Estimates for ideal, clean interfaces

{"compound": "Pm-3n Mo3Si(110) on Pm-3m LaSn3(110)", "method": "estimated r2SCAN+rVV10", "W_sep [J m⁻²]": 3.5}
{"compound": "Pnma SrHfO3(010) on Fm-3m GeTe(100)", "method": "estimated r2SCAN+rVV10", "W_sep [J m⁻²]": 1}
{"compound": "tetragonal NbP (001)/monoclinic Ba3P14 (010) interface", "method": "estimated r2SCAN+rVV10", "remark": "this method failed a lab check: work of separation", "W_sep [J m⁻²]": 2.1}
{"compound": "hexagonal Pd2Si (11-21)/hexagonal Nb2AlC (0001) interface", "method": "estimated r2SCAN+rVV10", "W_sep [J m⁻²]": 4.3}
{"compound": "I-4 Ni3P(110) on P63/mmc Tm(10-11)", "method": "estimated r2SCAN+rVV10", "W_sep [J m⁻²]": 3.6}
{"compound": "Cmcm NbB(111) on Fm-3m Pt(111)", "method": "estimated r2SCAN+rVV10", "W_sep [J m⁻²]": 5}
{"compound": "cubic RuSi (110)/cubic ZnS (110) interface", "method": "estimated r2SCAN+rVV10", "W_sep [J m⁻²]": 1.2}
{"compound": "hexagonal Os (0001)/rhombohedral YOF (0001) interface", "method": "estimated r2SCAN+rVV10", "remark": "this method failed a lab check: work of separation", "W_sep [J m⁻²]": 0.6}
{"compound": "cubic NbIr3 (110)/tetragonal Sn (100) interface", "method": "estimated r2SCAN+rVV10", "W_sep [J m⁻²]": 3.8}
{"compound": "rhombohedral PtCoO2 (11-20)/trigonal Sc2C (0001) interface", "method": "estimated r2SCAN+rVV10", "W_sep [J m⁻²]": 4.3}
{"compound": "AgMg (110) coating on LiNbO3 (11−20)", "method": "estimated r2SCAN+rVV10", "remark": "this method failed a lab check: a work of adhesion's change between two substrates", "W_sep [J m⁻²]": 1.2}
{"compound": "cubic Rh (110)/cubic GaAs (110) interface", "method": "estimated r2SCAN+rVV10", "remark": "this method failed a lab check: work of separation", "W_sep [J m⁻²]": 3}